Estimated by a model fitted to DFT

rutile GeO2, complex of a Na_Ge substitution and an extra, interstitial K atom | estimated HSE06 (remark: shallow levels aren't counted) | ε(+2/+1) referenced to the valence band edge: 0.15 eV
2H-MoS2, 1NN complex of the As_S substitutional defect with Al on the Mo sublattice | ML-predicted HSE06 (remark: shallow levels aren't counted) | -1/-2 ionization level above the VBM: 0.78 eV
SnO, +2 state of interstitial Zr, tetragonal | ML-predicted HSE06 | migration energy: 1.18 eV
orthorhombic Si2N2O, Pd in interstitial configuration carrying total charge +2 | surrogate r2SCAN | migration barrier: 0.54 eV
SiC (P63mc), interstitially diffusing Co [+2], 4H | surrogate r2SCAN | hopping barrier for long-range diffusion: 2.33 eV
C (Fd-3m), interstitial H next to interstitial Mn | ML-predicted HSE06 | neutral-state association energy: 3.61 eV
tetragonal SrTiO3, Cd_Ti substitutional defect in the first coordination shell of Ca occupying one Sr site | estimated HSE06 (remark: shallow levels aren't counted) | 0/-2 charge-state transition energy above the VBM: 0.83 eV
InGaZnO4 (P2/m), first-neighbour pair formed by one Re atom in place of a host Ga atom and one Fe atom in place of a host Zn atom, an ordered alloy | estimated HSE06 (remark: shallow levels aren't counted) | transition level for +3/+2 relative to the VBM: 1.74 eV
Al2O3, substitutional P on the O sublattice diffusing with a O vacancy, q = -1, θ-phase | ML-r2SCAN | migration energy: 4.32 eV
wurtzite ZnO (P63mc), Al on Zn's site next to interstitial Cu | ML-estimated HSE06 (remark: shallow levels aren't counted) | +3/+2 level relative to the VBM: 0.34 eV
polar orthorhombic HfO2, extra Fe atom between lattice sites next to Al at a site normally held by Hf | ML-HSE06 | association energy for Al_Hf(0) + Fe_i(+3) → Al_Hf–Fe_i(+3): 1.75 eV
zinc-blende InP (F-43m), Al on In's site next to Ga on P's site | ML-HSE06 (remark: shallow levels aren't counted) | thermodynamic charge transition level (+2/+1) from the valence band: 0.07 eV
c-Si, complex of a cobalt atom at an interstitial site and a Si_i interstitial | ML-predicted HSE06 | binding energy (positive if they attract) (Fermi level at mid-gap): 0.87 eV
β-Ga2O3, nearest-neighbour pair of one B atom in place of a host Ga atom and Fe substituting for Ga | ML-estimated HSE06 | neutral-state association energy: 0.08 eV
α-Ge, Te on the Ge site next to a H atom at an interstitial site | ML-predicted HSE06 | binding energy (Fermi level at mid-gap): 1.16 eV
rhombohedral LaAlO3 (R-3c), first-neighbour pair formed by the Ca_Al substitutional defect and Y on the La sublattice | ML-HSE06 | fixed-charge binding energy (q = 0): 0.21 eV